These calculated values have been blurred a little, so none is exact

compound; space group; case; method; remark; result
hexagonal La2O3; P-3m1; Ge on La's site next to Hf on La's site; approximate HSE06 hybrid DFT; -; binding energy Eb for Ge_La⁺¹ + Hf_La⁺¹ -> (Ge_La–Hf_La)⁺² (energy cost of separating the pair) 0.04 eV
GaN; -; boron–fluorine complex (B_Ga–Fᵢ); approximate HSE06 hybrid DFT; "B_Ga–F_i can rearrange into a lower defect; F_i can rearrange into a lower defect"; binding energy Eb for B_Ga⁰ + Fᵢ⁰ -> (B_Ga–Fᵢ)⁰ (energy cost of separating the pair) 1.24 eV
4H-SiC; P6₃mc; arsenic–chlorine complex (As_Si–Cl_C); approximate HSE06 hybrid DFT; -; binding energy Eb for As_Si⁺¹ + Cl_C⁻¹ + e⁻ -> (As_Si–Cl_C)⁻¹ (energy cost of separating the pair) 1.23 eV
Si; -; carbon–vacancy complex (C_Si–V_Si); approximate HSE06 hybrid DFT; -; (−1/−2) defect level below the bottom of the conduction band 0.17 eV
cubic Y2O3; Ia-3; Zr on Y's site next to a vacancy of O; approximate HSE06 hybrid DFT; -; (0/−1) defect level below the bottom of the conduction band 0.12 eV
ZnO; -; sodium–sodium complex (Na_Zn–Na_Zn); approximate HSE06 hybrid DFT; a level of Na_Zn may be missing; binding energy Eb for neutral pair from neutral constituents (energy cost of separating the pair) 0.72 eV
alpha-quartz SiO₂; P3₂21; zirconium–sodium complex (Zr_Si–Naᵢ); approximate HSE06 hybrid DFT; -; binding energy Eb for Zr_Si⁰ + Naᵢ⁺¹ -> (Zr_Si–Naᵢ)⁺¹ (energy cost of separating the pair) -0.2 eV
monoclinic HfO₂; P2₁/c; nitrogen–tantalum complex (N_O–Ta_Hf); approximate HSE06 hybrid DFT; -; (+3/0) defect level above the top of the valence band 1.61 eV
alpha-Al2O3; R-3c; Ca on Al's site next to N on O's site; approximate HSE06 hybrid DFT; -; binding energy Eb for neutral pair from neutral constituents (energy cost of separating the pair) 1.11 eV
bixbyite In₂O₃; -; magnesium–tin complex (Mg_In–Sn_In); approximate HSE06 hybrid DFT; -; binding energy Eb for n-type limit, EF = Ec (energy cost of separating the pair) 0.06 eV
2H-MoS₂; -; titanium–vacancy complex (Ti_Mo–V_Mo); approximate HSE06 hybrid DFT; -; binding energy Eb for Ti_Mo⁻¹ + V_Mo⁰ -> (Ti_Mo–V_Mo)⁻¹ (energy cost of separating the pair) 1.35 eV
sinoite (Si₂N₂O); -; oxygen–vacancy complex (O_N–V_Si); approximate HSE06 hybrid DFT; "O_N–v_Si can rearrange into a lower defect; v_Si can rearrange into a lower defect"; binding energy Eb for neutral pair from neutral constituents (energy cost of separating the pair) 4.8 eV
β-Si3N4; P63/m; Hf on Si's site next to Si on N's site; approximate HSE06 hybrid DFT; -; binding energy Eb for Hf_Si⁰ + Si_N⁺¹ -> (Hf_Si–Si_N)⁺¹ (energy cost of separating the pair) 0.32 eV
2H-WSe₂; -; chlorine–hydrogen complex (Cl_Se–Hᵢ); approximate HSE06 hybrid DFT; -; binding energy Eb for n-type limit, EF = Ec (energy cost of separating the pair) 1.25 eV
α-CaF₂; -; sodium–fluorine complex (Na_Ca–Fᵢ); approximate HSE06 hybrid DFT; -; (0/−1) defect level above the top of the valence band 2.26 eV
monoclinic ZrO2; P21/c; Ca on Zr's site next to F on O's site; approximate HSE06 hybrid DFT; the host may rearrange around Ca_Zr(0); binding energy Eb for neutral pair from neutral constituents (energy cost of separating the pair) 4.92 eV
rutile SnO2; P42/mnm; F on O's site next to Zn on Sn's site; approximate HSE06 hybrid DFT; -; binding energy Eb for F_O⁺¹ + Zn_Sn⁰ -> (F_O–Zn_Sn)⁺¹ (energy cost of separating the pair) 0.86 eV
zinc-blende ZnS; -; argon hopping between interstitial positions, net charge 0; approximate HSE06 hybrid DFT; The lowest form's or the saddle's largest moves, in the smaller cell and then in HSE06, add up to over 0.8 Å, so HSE06's value is less sure; migration barrier for 3D diffusion 0.09 eV
GaAs; -; magnesium–vacancy complex (Mg_Ga–V_As); approximate HSE06 hybrid DFT; v_As can rearrange into a lower defect; binding energy Eb for Mg_Ga⁻¹ + V_As⁰ -> (Mg_Ga–V_As)⁻¹ (energy cost of separating the pair) 1.17 eV
ordered Hf₀.₅Zr₀.₅O₂; Pc; strontium–titanium complex (Sr_Hf–Ti_Hf), an ordered alloy; approximate HSE06 hybrid DFT; "the host may rearrange around Sr_Hf–Ti_Hf(+1); a lower state of Sr_Hf–Ti_Hf(+1) may be missing; the host may rearrange around Sr_Hf(+2); the host may rearrange around Ti_Hf(+2)"; binding energy Eb for Fermi level at the host's own trapped hole's level (energy cost of separating the pair) -0.06 eV
hafnon (HfSiO₄); -; silicon–vacancy complex (Si_Hf–V_Hf); approximate HSE06 hybrid DFT; -; binding energy Eb for neutral pair from neutral constituents (energy cost of separating the pair) 1.91 eV
bixbyite Sc₂O₃; -; boron hopping between interstitial positions, triply positive; approximate HSE06 hybrid DFT; -; migration barrier for 3D diffusion 2.39 eV
alpha-quartz GeO₂; P3₁21; hydrogen at an interstitial site; approximate HSE06 hybrid DFT; the host may rearrange around H_i(-1); (+1/−1) defect level above the top of the valence band 4.22 eV
InGaZnO4; P2/m; Li on Zn's site next to N on O's site, an ordered alloy; approximate HSE06 hybrid DFT; -; (−1/−2) defect level below the bottom of the conduction band 0.02 eV
C; Fd-3m; Mg on C's site next to Mg on C's site; approximate HSE06 hybrid DFT; "Mg_C–Mg_C(+2) is lower with its parts further apart; Mg_C–Mg_C(+2) may not be converged; a lower state of Mg_C–Mg_C(+2) may be missing"; binding energy Eb for Mg_C⁺¹ + Mg_C⁺¹ -> (Mg_C–Mg_C)⁺² (energy cost of separating the pair) 2.96 eV
AlN; -; hafnium–magnesium complex (Hf_Al–Mg_Al); approximate HSE06 hybrid DFT; -; (0/−1) defect level above the top of the valence band 5.36 eV
fluorite-type NiSi₂; -; nitrogen hopping between interstitial positions; approximate r2SCAN meta-GGA; The final single points moved r2SCAN's barrier by +0.14 eV, so it depends on the k-points, or on which electronic state a run finds; migration barrier for 3D diffusion 0.22 eV
BAs; F-43m; Zn migration by the interstitial mechanism, zinc-blende, charge +2; approximate r2SCAN meta-GGA; -; migration barrier for 3D diffusion 1.18 eV
zinc-blende InP; F-43m; Cd on In's site next to S on P's site; approximate HSE06 hybrid DFT; -; binding energy Eb for EF = Ev + Eg/2 (energy cost of separating the pair) 0.84 eV
monoclinic Ga₂O₃; -; aluminum–zinc complex (Al_Ga–Zn_Ga); approximate HSE06 hybrid DFT; -; binding energy Eb for n-type limit, EF = Ec (energy cost of separating the pair) 0.21 eV
rutile TiO₂; -; gallium–niobium complex (Ga_Ti–Nb_Ti); approximate HSE06 hybrid DFT; sensitive to the host's soft mode; binding energy Eb for Ga_Ti⁻¹ + Nb_Ti⁺¹ -> (Ga_Ti–Nb_Ti)⁰ (energy cost of separating the pair) -0.97 eV
Ge; -; fluorine–oxygen complex (Fᵢ–Oᵢ); approximate HSE06 hybrid DFT; -; binding energy Eb for p-type limit, EF = Ev (energy cost of separating the pair) 0.84 eV